# ML estimates for possibly hypothetical materials (not simulated directly)

amorphous Ge12Si10Se78 was studied in ML-r2SCAN+D3 (remark: a learned potential made the glass), where its energy of formation (E$_{form}$) equals -0.16 eV atom⁻¹.

Sb replacing Se in Ag$_3$TaSe$_2$S$_2$ (No. 35) (in the growth regime where the defect forms most readily) was studied in ML-r2SCAN+rVV10 with HSE06 band edges (remark: further charges may be stable), where its midgap formation energy equals 1.84 eV.

The (11-1) surface of Ba3Y2Se6 (C2/c) (from the bulk band edges) was studied in ML-HSE06, where its ionization potential equals 5.01 eV.

KNa$_2$InCl$_6$ (No. 6) was studied in ML-HSE06, where its estimated E$_{gap}$ equals 4.92 eV.

Within ML-r2SCAN, Sc3O3S (R-3) (at 300 K) is found to have a lattice thermal conductivity without isotope scattering of 13.1 W/(m·K).

Nowotny phase Nb$_5$Si$_3$N was studied in ML-r2SCAN, where its formation energy equals -0.86 eV atom⁻¹.

the interface of AlSb$_{0.25}$As$_{0.75}$ with InP (substrate: InP(001)) was studied in ML-HSE06 + SOC (remark: this method failed a lab check), where its CBO (InP relative to AlAs$_{0.75}$Sb$_{0.25}$) equals -0.43 eV.

Se replacing P in RuP$_2$ (No. 58) (in the growth regime where the defect forms most readily) was studied in ML-r2SCAN with HSE06 band edges (remark: further charges may be stable), where its midgap formation energy equals 0.22 eV.